Surrogate-model predictions for possibly hypothetical materials (not simulated directly)

We ran ML-DD-RSH-CAM on a N_O center in LiGeBO4 (I-4) (remark: further charges may be stable) and found that its (1-/0) charge transition level above the VBM is 5.48 eV.

When a Ge_Sb center in ZnSb (Pbca) is calculated with ML-r2SCAN with HSE06 band edges (remark: further charges may be stable), the (1-/0) charge transition level above the VBM is 0.00 eV.

When a Ta_Al center in ZnAl4As4Se (R3m) is calculated with ML-hybrid DFT (HSE06) (remark: further charges may be stable), the (1-/0) charge transition level above the VBM is 2.01 eV.

When Pd on Al's site in Ba3Al4O9 (P-1) is calculated with ML-r2SCAN with HSE06 band edges (remark: further charges may be stable), the (1-/0) charge transition level above the VBM is 2.69 eV.